These calculated values have been blurred a little, so none is exact

| formula | space group | system | method | remark | result |
|---|---|---|---|---|---|
| GaN | P63mc | In migration by the vacancy mechanism, wurtzite, on Ga's site, paired with a vacancy of Ga, charge -3 | approximate DFT (r2SCAN) | - | E$_m$ in the (0 0 1) plane 2.35 eV |
| m-ZrO$_2$ | - | complex formed by germanium replacing zirconium and calcium replacing zirconium | approximate hybrid DFT (HSE06) | - | complex binding energy for Fermi level at the conduction band minimum (energy released on pairing) -0.78 eV |
| 4H-SiC | - | complex formed by magnesium replacing silicon and boron replacing silicon | approximate hybrid DFT (HSE06) | B_Si–Mg_Si can rearrange into a lower defect | (−1/−2) charge transition level above the VBM 1.46 eV |
| GaSb | F-43m | platinum hopping between interstitial positions, zinc-blende, net charge 0 | approximate hybrid DFT (HSE06) | - | barrier to long-range migration in three dimensions 0.69 eV |
| alpha-quartz SiO$_2$ | P3$_2$21 | complex formed by an interstitial sodium atom and gallium replacing silicon | approximate hybrid DFT (HSE06) | the host may rearrange around Ga_Si–Na_i(-2); Ga_Si–Na_i(-2) may not be converged; some electrons of Ga_Si–Na_i(-2) may be the host's own; the host may rearrange around Na_i(-1) | complex binding energy for Ga$_\text{Si}^{-1}$ + Na$_\text{i}^{-1}$ → (Ga$_\text{Si}$–Na$_\text{i}$)$^{-2}$ (energy released on pairing) 0.72 eV |
| wurtzite AlN | - | complex formed by sulfur replacing nitrogen and magnesium replacing aluminum | approximate hybrid DFT (HSE06) | at or just beyond a band edge in HSE06 | (0/−1) charge transition level below the CBM -0.34 eV |
| HfSiO$_4$ | I4$_1$/amd | magnesium hopping between interstitial positions, zircon-type, doubly positive | approximate hybrid DFT (HSE06) | - | migration energy (E$_m$) parallel to [0 0 1] 0.04 eV |
| diamond (C) | - | complex formed by the carbon self-interstitial and the carbon self-interstitial | approximate hybrid DFT (HSE06) | - | complex binding energy for neutral defects (energy released on pairing) 6.89 eV |
| alpha-Al$_2$O$_3$ | - | complex formed by an aluminum vacancy and yttrium replacing aluminum | approximate hybrid DFT (HSE06) | Y_Al–v_Al can rearrange into a lower defect; v_Al can rearrange into a lower defect | complex binding energy for Y$_\text{Al}^{0}$ + V$_\text{Al}^{-3}$ → (Y$_\text{Al}$–V$_\text{Al}$)$^{-3}$ (energy released on pairing) 1.1 eV |
| cubic Y2O3 | Ia-3 | N on O's site next to Si on Y's site | approximate hybrid DFT (HSE06) | - | complex binding energy for N$_\text{O}^{+3}$ + Si$_\text{Y}^{+1}$ → (N$_\text{O}$–Si$_\text{Y}$)$^{+4}$ (energy released on pairing) 1.91 eV |
| monoclinic HfO$_2$ | - | complex formed by lutetium replacing hafnium and fluorine replacing oxygen | approximate hybrid DFT (HSE06) | - | complex binding energy for neutral defects (energy released on pairing) 5.84 eV |
| cubic BAs | F-43m | complex formed by silicon replacing boron and carbon replacing arsenic | approximate hybrid DFT (HSE06) | - | complex binding energy for Fermi level at the conduction band minimum (energy released on pairing) 2.02 eV |
| ZrSiO$_4$ | I4$_1$/amd | phosphorus hopping between interstitial positions, zircon-type, singly negative | approximate DFT (r2SCAN) | - | migration energy (E$_m$) parallel to [0 0 1] 0.74 eV |
| GaP | F-43m | Cu migration by the interstitial mechanism, zinc-blende, charge +1 | approximate hybrid DFT (HSE06) | - | barrier to long-range migration in three dimensions 0.69 eV |
| MgO | Fm-3m | Hf migration by the interstitial mechanism, rock-salt, charge +4 | approximate DFT (r2SCAN) | 1 of the search's elastic bands or relaxations gave no result, which could hide a lower path; r2SCAN's barrier changed by +1.18 eV from the smaller supercell to the larger, so it may not be converged in the cell's size; In r2SCAN another form that isn't compact lies up to 0.4 eV below the one that the barrier counts from | barrier to long-range migration in three dimensions 3.86 eV |
| ZnS | F-43m | nitrogen hopping between interstitial positions, zinc-blende, singly negative | approximate DFT (r2SCAN) | - | barrier to long-range migration in three dimensions 1.88 eV |